Surrogate-model predictions

P-3m1 Ti2O(0001) on P-3m1 AgScSe2(10-10) / ML-estimated r2SCAN+rVV10 (remark: this method failed a lab check: work of separation) / ideal work of separation (W_sep) 2.7 J m⁻²
film of V2O5 (001) on Ag2GeS3 (110) / ML-estimated r2SCAN+rVV10 / ideal work of separation (W_sep) 0.3 J m⁻²
film of YIr2 (111) on MgAg (111) / ML-estimated r2SCAN+rVV10 / ideal work of separation (W_sep) 3.2 J m⁻²
film of ScGe (111) on WSe2 (0001) / ML-estimated r2SCAN+rVV10 (remark: this method failed a lab check: work of separation) / ideal work of separation (W_sep) 0.4 J m⁻²
film of TaN (10-10) [P-62m] on Co2MnAl (110) / ML-estimated r2SCAN+rVV10 / ideal work of separation (W_sep) 3.8 J m⁻²
P-3m1 TiTe2(0001) on Im-3m K(111) / ML-estimated r2SCAN+rVV10 / ideal work of separation (W_sep) 0.9 J m⁻²
film of RbNdSe2 (10-14) on BP (110) / ML-estimated r2SCAN+rVV10 / ideal work of separation (W_sep) 0.7 J m⁻²
film of Sr2Nb2O7 (010) on K2PtCl6 (110) / ML-estimated r2SCAN+rVV10 / ideal work of separation (W_sep) 0.3 J m⁻²
Ca(111) on La2O3(0001) (A-type sesquioxide structure) / ML-estimated r2SCAN+rVV10 (remark: this method failed a lab check: a work of adhesion's change between two substrates) / separation work 1.1 J m⁻²
Pm-3m LaZn(110) on P-3m1 Sb2Te(0001) / ML-estimated r2SCAN+rVV10 / ideal work of separation (W_sep) 1.3 J m⁻²
film of V6Si5 (010) on Sc2C (0001) / ML-estimated r2SCAN+rVV10 / ideal work of separation (W_sep) 3.4 J m⁻²
film of Nb3Al2C (100) on ZrGeO4 (001) / ML-estimated r2SCAN+rVV10 (remark: this method failed a lab check: work of separation) / ideal work of separation (W_sep) 2.2 J m⁻²
film of Ag (111) on Zr3Te (100) / ML-estimated r2SCAN+rVV10 / ideal work of separation (W_sep) 2 J m⁻²
film of Nb2C (100) on W5Si3 (100) / ML-estimated r2SCAN+rVV10 / ideal work of separation (W_sep) 3.3 J m⁻²
film of Ag2GeS3 (100) on monoclinic HfO2 (11-1) / ML-estimated r2SCAN+rVV10 / ideal work of separation (W_sep) 0.4 J m⁻²
P3112 V6C5(0001) on Fd-3m Si(111) / ML-estimated r2SCAN+rVV10 (remark: this method failed a lab check: work of separation) / ideal work of separation (W_sep) 3.4 J m⁻²
film of K3As (0001) on NaNO3 (0001) / ML-estimated r2SCAN+rVV10 / ideal work of separation (W_sep) 0.5 J m⁻²
film of CuAu (110) on Ag2BaSnS4 (100) / ML-estimated r2SCAN+rVV10 (remark: this method failed a lab check: work of separation) / ideal work of separation (W_sep) 1.1 J m⁻²
Tl (0001)/SiO2 (110) (rutile type) / ML-estimated r2SCAN+rVV10 (remark: this method failed a lab check: a work of adhesion's change between two substrates) / separation work 0.6 J m⁻²
film of Sc3InN (100) on MgF2 (110) / ML-estimated r2SCAN+rVV10 (remark: this method failed a lab check: work of separation) / ideal work of separation (W_sep) 0.8 J m⁻²
film of TaNi2 (001) on Mo2N (100) / ML-estimated r2SCAN+rVV10 / ideal work of separation (W_sep) 4.1 J m⁻²
film of CsICl2 (10-11) on ScPtSb (110) / ML-estimated r2SCAN+rVV10 / ideal work of separation (W_sep) 1.7 J m⁻²
Pnma Co2Si(101) on I4/mmm Pt2Si(112) / ML-estimated r2SCAN+rVV10 / ideal work of separation (W_sep) 3.5 J m⁻²
Cd (0001)/fluorite-structured BaF2 (110) / ML-estimated r2SCAN+rVV10 (remark: this method failed a lab check: a work of adhesion's change between two substrates) / separation work 0.4 J m⁻²
film of TaC (100) on NaO (10-10) / ML-estimated r2SCAN+rVV10 (remark: this method failed a lab check: work of separation) / ideal work of separation (W_sep) 1.2 J m⁻²
I4/mmm La2O2Te(101) on R-3m RbLuSe2(0001) / ML-estimated r2SCAN+rVV10 / ideal work of separation (W_sep) 0.8 J m⁻²
Pnnm FeAs2(101) on P4/nmm LaCuOSe(100) / ML-estimated r2SCAN+rVV10 / ideal work of separation (W_sep) 1.1 J m⁻²
film of Sr4P2O (001) on LiCl (100) / ML-estimated r2SCAN+rVV10 / ideal work of separation (W_sep) 0.5 J m⁻²
film of CoSn2 (110) on LiTl (110) / ML-estimated r2SCAN+rVV10 / ideal work of separation (W_sep) 1.3 J m⁻²
film of Mn2Au (001) on Ba2PCl (10-14) / ML-estimated r2SCAN+rVV10 (remark: this method failed a lab check: work of separation) / ideal work of separation (W_sep) 1.2 J m⁻²
film of ZrTe3 (001) on NiB (010) / ML-estimated r2SCAN+rVV10 / ideal work of separation (W_sep) 1.1 J m⁻²
film of Ti5Al2C3 (0001) on PtSb (10-10) / ML-estimated r2SCAN+rVV10 / ideal work of separation (W_sep) 3.2 J m⁻²